Predictions of a model fitted to DFT for known or invented materials (not first-principles results)

When monoclinic C8H10N2O3 in Cc is calculated with ML-r²SCAN, the hole effective mass is 9.1 mₑ. We ran ML-r²SCAN on NbBiH4O6 in P4/ncc (remark: without LO-TO splitting) and found that its top zone-centre optical mode is 3479 cm^-1. We ran ML-r2SCAN+rVV10 on amorphous Bi-As-Sb-Ge (25 at.% As, 21 at.% Sb and 17 at.% Ge, balance Bi) (remark: a learned potential made the glass) and found that its formation energy relative to the pure elements is 0.08 eV atom⁻¹. When FeSi3 on amorphous Al2O3 is calculated with ML-r²SCAN (remark: a learned potential made the glass; this method failed a lab check), the Φ_m,eff is 4.14 eV. When a tetragonal InGaSb2(100) [zincblende (110)]/orthorhombic BaGeO3(001) junction is calculated with ML-r2SCAN+rVV10 with HSE06 band edges, the hole barrier from the film into the substrate is 3.73 eV. We ran ML-r²SCAN on orthorhombic Cu8In2Zn in Immm and found that its estimated bandgap energy is 0.00 eV. When amorphous Sb93Au7 oxide is calculated with an ML model of a learned potential, the density is 4.42 g/cm3. When monoclinic CCa2LiMo36N19 in P21/m is calculated with ML-r2SCAN, from the Fermi surface, the mean free-carrier plasma frequency ω_pl is 2.71 eV. When trigonal Al5As3Te3 in P3m1 is calculated with ML-r2SCAN+rVV10, the estimated bandgap energy is 0.98 eV. We ran an ML model of a learned potential on amorphous Ge-Te-S-Ga (28 at.% Te, 23 at.% S and 13 at.% Ga, balance Ge) and found that its density is 4.65 g/cm3. We ran ML-r2SCAN+rVV10 with HSE06 band edges on an orthorhombic MgTi2O5(110)/cubic Sc2O3(110) junction and found that its hole barrier from the film into the substrate is -0.22 eV. When hexagonal NiTe2Ti6 in P-62m is calculated with ML-r²SCAN, the formation enthalpy is -0.47 eV atom⁻¹. We ran ML-r2SCAN+rVV10 with HSE06 band edges on a hexagonal SrTa4O11(10-12)/cubic Ge(110) junction, coincidence cell 2 and found that its hole barrier from the film into the substrate is -3.93 eV. When orthorhombic F3H2Li in Pnma is calculated with ML-r2SCAN+rVV10, the hole effective mass is 8.6 mₑ. When 2L-V3Se4 is calculated with ML-r2SCAN+rVV10 (remark: this method failed a lab check), the work of adhesion is 0.352 J m-2. We ran ML-r2SCAN+rVV10 on tetragonal GeO2(101) deposited on cubic ScF3(100) (remark: this method failed a lab check) and found that its interfacial work of separation is 1.54 J m-2. We ran ML-r²SCAN on Sc3HfN2Se2 in I4mm and found that its bulk modulus K is 138 GPa. When Hg0.25Mg0.75Te/Cd0.625Mg0.375Te on CdTe(001) is calculated with ML-HSE06 with spin–orbit coupling (remark: this method failed a lab check), the electron barrier from the first layer into the second layer is 0.10 eV. When the (20-21) surface of Zr2CeN in P6/mmm is calculated with ML-r²SCAN, the work function φ is 3.10 eV. When Y3PdAl3Si2 in P-62m is calculated with ML-r²SCAN, the elastic shear modulus is 63 GPa. We ran ML-r2SCAN+rVV10 on 2L-Sb2SeS2 (remark: this method failed a lab check) and found that its work of adhesion is 0.287 J m-2. We ran ML-r²SCAN on amorphous Mg41Si28Hf18Ti13 oxide (remark: a learned potential made the glass) and found that its zero-frequency dielectric constant is 11.3. When monoclinic As2In5O20P3 in C2 is calculated with ML-DD-r2SCANH with spin-orbit coupling, the estimated bandgap energy is 5.59 eV. We ran ML-r²SCAN on Mg11In9Bi4PdAu11 in P1 and found that its elastic shear modulus is 24.8 GPa.